Within ML-DFT-r2SCAN, largely disordered Ca₃Mo on top of HfO₂ (remark: a learned potential made the glass; this method failed a lab check) is found to have an effective work function of 3.3 eV.

Within ML-DFT-r2SCAN, orthorhombic Ni₆Ag₂Pt₄Au₃ (space group Cmcm, No. 63) is found to have a formation energy of 0.0 eV/atom.

tetragonal TiGeRu₂O₈ (space group I4₁md, No. 109) was studied in ML-DFT-r2SCAN, where its hole mass equals 2.3 m_e.

Within ML-DFT-r2SCAN, tetragonal Sr₂CaNi₂PdAu₁₂ (space group P4mm, No. 99) is found to have a plasma frequency of 4.0 eV.

Be3Hf on amorphous Al2O3 with 4.5 O/nm² between them was studied in ML-DFT-r2SCAN (remark: a learned potential made the glass), where its unrelaxed work of separation equals 2.7 J/m².

orthorhombic BaCr₂Te₄ (space group Pmmn, No. 59) was studied in ML-r²SCAN, averaged at 300 K, over all directions, where its mean hole mass equals 0.7 mₑ.

A neutral vacant niobium site in tetragonal Na₃NbSe₄ (space group P4̄2₁c, No. 114) (Nb-rich) was studied in ML-r²SCAN+rVV10, where its formation energy equals 5.2 eV.

rhombohedral Li₃Mn₂Ga₃O₈ (space group R3̄m, No. 166) was studied in ML-r²SCAN+U, where its bulk modulus equals 142 GPa.

Within ML-r²SCAN+rVV10, I4/mmm WSi2(001) on C2/c Nb2O5(100) (remark: this method failed a lab check) is found to have a work of separation of 1.8 J/m².

Within ML-DFT-r2SCAN, Co and Mn on each other's sites in Co2MnIn (space group Fm-3m) (charge: 0) is found to have an energy to exchange two nearby atoms of -0.1 eV.

cubic CdIn₂Se₄(311) surface (space group Fd3̄m, No. 227) was studied in ML-r²SCAN+rVV10, where its surface energy equals 0.5 J/m2.

Within ML-r²SCAN+rVV10 with HSE06 band edges, a sulfur self-interstitial in monoclinic ordered MoSe₀.₅S₁.₅ (space group Pm, No. 6) (in the growth that favours it most) (remark: further charges may be stable) is found to have a formation energy with Fermi level in mid gap of 3.3 eV.

triclinic CsScInP₂Se₈ (space group P1, No. 1) was studied in ML-r²SCANh (remark: without LO-TO splitting), where its highest zone-center phonon equals 475 cm-1.

a CdMgSe (Cd content 12.5%)/GaSb heterostructure, pseudomorphic on InP(001) was studied in ML-HSE06 + spin-orbit coupling (remark: this method failed a lab check), where its hole barrier from the first layer into the second equals -2.4 eV.

Within ML-HSE06 + spin-orbit coupling, an InAsP (P content 75%)/Al₀.₀₆₂₅Ga₀.₉₃₇₅As₀.₇₅P₀.₂₅ heterostructure, pseudomorphic on InAs(001) (remark: this method failed a lab check) is found to have an electron barrier from the first layer into the second of 0.0 eV.

Within ML-DFT-r2SCAN, crystalline PtTaC2 on amorphous Al2O3 (remark: a learned potential made the glass; this method failed a lab check) is found to have an effective work function of 4.3 eV.

Within ML-r²SCAN+rVV10 with HSE06 band edges, La on Sr's site in SrIn2S4 (space group Fddd) (in the growth that favours it most) (remark: further charges may be stable) is found to have a formation energy with Fermi level in mid gap of -0.3 eV.

Within ML-r²SCAN+rVV10, orthorhombic Na₂SrPbF₆ (space group Fdd2, No. 43) is found to have an electron effective mass of 1.4 m_e.

TiB on ZnO(10-10) was studied in ML-r²SCAN with HSE06 band edges (remark: this method failed a lab check), where its electron barrier equals -0.2 eV.

amorphous Sb16Ge11Ti39S34 was studied in ML-r²SCAN+rVV10 (remark: a learned potential made the glass), where its formation energy equals -0.8 eV/atom.

an YC₂ contact to InAlP₂(001) was studied in ML-DFT-r2SCAN, where its interface energy equals -0.4 J/m².

Mercury-site lanthanum in orthorhombic MgHg₂S₃ (space group Imm2, No. 44) was studied in ML-DFT-HSE06 (remark: further charges may be stable), where its transition level above valence band (+1/0) equals 1.6 eV.

tetragonal Pr₂SbO₂ (space group I4/mmm, No. 139) was studied in ML-HSE06 with spin-orbit coupling (remark: 4f levels left out), where its estimated band gap equals 0.0 eV.

rhombohedral Ta₄Ti₂Cu₂N₃ (space group R3m, No. 160) was studied in ML-DFT-r2SCAN, where its plasma frequency equals 3.0 eV.